Machine-learning estimates, not calculations

Ba_Ga–Cr_i in wurtzite GaN [P6_3mc, hexagonal] was studied in ML-estimated hybrid DFT (HSE06) (remark: shallow levels aren't counted), where its transition level above valence band (+1/0) equals 2.32 eV.

Within ML-predicted hybrid DFT (HSE06), La_Hf–K_i in HfO2 [Pca2_1, orthorhombic] is found to have a binding energy (positive if they attract) (La_Hf(+1) + K_i(+1) → La_Hf–K_i(+2)) of 0.11 eV.